Surrogate-model predictions

When Zr at the In position complexed with a vanadium interstitial defect in bixbyite indium sesquioxide (space group #206) is calculated with surrogate DFT-HSE06, the binding energy (energy released on pairing) for (Zr_In-vanadiumᵢ)[4+] from Zr_In[+] + vanadiumᵢ[3+] is -1.02 eV.
When the Clᵢ-Oᵢ complex in wurtzite beryllia (space group #186) is calculated with ML-predicted DFT-HSE06, the binding energy (energy released on pairing) for Fermi energy at the valence band edge is -0.34 eV.
When Sb diffusing interstitially in zinc blende ZnS (space group #216) (charge state -1) is calculated with surrogate DFT-r2SCAN, the migration barrier is 0.75 eV.
We ran ML-estimated DFT-HSE06 on the Mo_Ga-Ti_Ga complex in monoclinic gallia and found that its binding energy (energy released on pairing) for (Mo_Ga-Ti_Ga)[+] from Mo_Ga[0] + Ti_Ga[+] is 0.06 eV.
When Cr on a lattice site complexed with vanadium on a lattice site in silicon (Si) is calculated with ML-estimated DFT-HSE06 (remark: shallow levels aren't counted), the ε(+/2+) − Ev is 0.01 eV.
We ran ML-estimated DFT-HSE06 on the B_Mo-P_S complex in 2H-molybdenum(IV) sulfide (space group #194) and found that its binding energy (energy released on pairing) for neutral defects is 1.21 eV.
When the Fe_Al-Cuᵢ complex in α-aluminium oxide (space group #167) is calculated with estimated DFT-HSE06 (remark: shallow levels aren't counted), the ε(2-/-) − Ev is 7.75 eV.
When the Sn_Si-Cᵢ complex in alpha-quartz silicon dioxide is calculated with surrogate DFT-HSE06, the binding energy (energy released on pairing) for (Sn_Si-Cᵢ)[2-] from Sn_Si[0] + Cᵢ[2-] is 1.69 eV.